Surrogate-model predictions

surrogate r2SCAN run on AlAs (aluminium arsenide), B interstitial migration, +3 charge state finished: migration barrier = 1.05 eV
ML-predicted r2SCAN run on 4H-carborundum, Fe interstitial migration, +3 charge state finished: migration barrier = 2.73 eV
ML-estimated r2SCAN run on ZnSe (zinc(II) selenide), C interstitial migration, +2 charge state finished: migration barrier = 0.81 eV
ML-estimated r2SCAN run on garnet Y3Al5O12, Cr interstitial migration, neutral finished: migration barrier = 0.65 eV
estimated r2SCAN run on WSe2 (space group P63/mmc), La migration by the interstitial mechanism, bulk 2H, charge +3 finished: migration barrier = 1.61 eV
ML-predicted r2SCAN run on rutile germanium oxide, Pd interstitial migration, neutral finished: migration barrier = 0.37 eV
surrogate HSE06 run on bixbyite scandium(III) oxide, Mo interstitial migration, +1 charge state finished: migration barrier = 2.04 eV
ML-r2SCAN run on GaN (gallium(III) nitride), W interstitial migration, neutral finished: migration barrier = 1.56 eV
ML-estimated r2SCAN run on ordered ferroelectric hafnium zirconate, Y interstitial migration, +3 charge state finished: migration barrier = 2.36 eV
ML-HSE06 run on θ-aluminium oxide, Va_O-mediated Br_O diffusion, +1 charge state finished: migration barrier = 4.44 eV
surrogate r2SCAN run on monoclinic zirconium oxide, C interstitial migration, neutral finished: migration barrier = 1.98 eV
ML-predicted HSE06 run on TiO2 (space group P42/mnm), H migration by the interstitial mechanism, rutile, charge -1 finished: migration barrier = 0.85 eV
ML-estimated r2SCAN run on hexagonal boron nitride, Bi interstitial migration, -1 charge state finished: migration barrier = 0.38 eV
ML-estimated r2SCAN run on polar orthorhombic hafnium dioxide, In interstitial migration, +3 charge state finished: migration barrier = 2.02 eV
estimated HSE06 run on zircon-type hafnium orthosilicate, N interstitial migration, +1 charge state finished: migration barrier = 2.2 eV
ML-predicted HSE06 run on β-trisilicon tetranitride, Zn interstitial migration, +2 charge state finished: migration barrier = 0.1 eV